# Output of a DFT surrogate for possibly hypothetical materials

[an ML model of a dielectric-dependent hybrid + SOC] PbSnO3/NaNbO3 interface on a (001) SrTiO3 substrate (remark: this method failed a lab check): E_v(first layer) - E_v(second layer) = 0.7 eV
[an ML model of a dielectric-dependent hybrid + SOC] LaScO3/La0.5Bi0.5Al0.25Sc0.75O3 interface on a (001) NdScO3 substrate (remark: this method failed a lab check): E_v(first layer) - E_v(second layer) = -0.8 eV
[an ML model of a dielectric-dependent hybrid + SOC] KNbO3/Sr0.5Pb0.5Sn0.25Ti0.75O3 interface on a (001) SrTiO3 substrate (remark: this method failed a lab check): E_v(first layer) - E_v(second layer) = -1.0 eV
[an ML model of a dielectric-dependent hybrid + SOC] YInO3/BaHfxGe1−xO3 (x = 0.75) interface on a (001) PrScO3 substrate (remark: this method failed a lab check): E_v(first layer) - E_v(second layer) = 0.5 eV